Learned estimates of DFT results for materials that may not exist (not simulated directly).

With ML-DFT-r2SCAN, we obtain for Sr2Mg2Sn3 [C2/m] a reflectance at 550 nm of 50.2 %. Calculations on ScCo6B6 [P6/mmm] with ML-DFT-r2SCAN yield a reflectance at 550 nm of 50.1 %. Calculations on Ag4AuGa5 [C2/m] with ML-DFT-r2SCAN yield a reflectance at 550 nm of 77.2 %. Calculations on Ti4N2P [I-42m] with ML-r²SCAN+rVV10 yield a reflectance at 550 nm of 55.6 %. Calculations on Sc4Ge2GaAl [R-3m] with ML-DFT-r2SCAN yield a reflectance at 550 nm of 53.4 %. Calculations on SrPaSi6NiGe4 [P-62m] with ML-DFT-r2SCAN yield a reflectance at 550 nm of 57.1 %. With ML-DFT-r2SCAN, we obtain for YMg7ZrCdAg4 [Cm] a reflectance at 550 nm of 64.2 %. Calculations on Ba2IrZn3 [Cm] with ML-DFT-r2SCAN yield a reflectance at 550 nm of 51.5 %. With ML-DFT-r2SCAN, we obtain for ScAu2Sn3 [C2/m] a reflectance at 550 nm of 64.6 %. Calculations on LaSi9SnRh [P-42m] with ML-r²SCAN+rVV10 yield a reflectance at 550 nm of 51.6 %. With ML-DFT-r2SCAN, we obtain for MgNi2Zn2 [P4/mbm] a reflectance at 550 nm of 51.3 %. Calculations on La2AgSn2 [C2/m] with ML-DFT-r2SCAN yield a reflectance at 550 nm of 48.4 %. Calculations on NiGeAl [P42/mmc] with ML-DFT-r2SCAN yield a reflectance at 550 nm of 36.8 %. With ML-DFT-r2SCAN, we obtain for Y3Ti7MnC9 [P6_3/mmc] a reflectance at 550 nm of 43.3 %. Calculations on La6GaCo5Ir2RuPt [R3] with ML-DFT-r2SCAN yield a reflectance at 550 nm of 55.3 %. Calculations on Ti4W2Si5 [Ibam] with ML-DFT-r2SCAN yield a reflectance at 550 nm of 49.7 %. With ML-DFT-r2SCAN, we obtain for Ba2Ir2In3Sn [Cm] a reflectance at 550 nm of 45.1 %. With ML-DFT-r2SCAN, we obtain for Y3Ga2Cu2 [Imm2] a reflectance at 550 nm of 52.7 %. Calculations on Zr3Ag2Al [P4/mmm] with ML-DFT-r2SCAN yield a reflectance at 550 nm of 52.8 %. With ML-DFT-r2SCAN, we obtain for ScZnSi2 [I-4m2] a reflectance at 550 nm of 54.3 %. With ML-DFT-r2SCAN, we obtain for V6RuGa [Pm-3] a reflectance at 550 nm of 63.7 %. Calculations on La3Y4In5PtRh3 [Cc] with ML-DFT-r2SCAN yield a reflectance at 550 nm of 49.9 %. Calculations on Ca2Y8Ag [P4/mmm] with ML-DFT-r2SCAN yield a reflectance at 550 nm of 54.9 %. With ML-DFT-r2SCAN, we obtain for Ca6Ga5Fe4Ag [Cm] a reflectance at 550 nm of 54.6 %. Calculations on V2CrPt [P4/mmm] with ML-DFT-r2SCAN yield a reflectance at 550 nm of 57.7 %. Calculations on Rh3Cu2 [Amm2] with ML-DFT-r2SCAN yield a reflectance at 550 nm of 73.0 %. With ML-DFT-r2SCAN, we obtain for HfMg3 [Pm-3m] a reflectance at 550 nm of 50.9 %. With ML-DFT-r2SCAN, we obtain for Ca2CuGe6 [Amm2] a reflectance at 550 nm of 58.9 %. Calculations on Sr2TaPt4Ge3 [P-4m2] with ML-DFT-r2SCAN yield a reflectance at 550 nm of 46.3 %. Calculations on Ba4ZnIn [P4/mmm] with ML-r²SCAN+rVV10 yield a reflectance at 550 nm of 51.7 %. With ML-r²SCAN+rVV10, we obtain for SrNaBiSb [P4/nmm] a reflectance at 550 nm of 43.8 %. With ML-DFT-r2SCAN, we obtain for Sr4Cu3Ge [Pmm2] a reflectance at 550 nm of 47.6 %.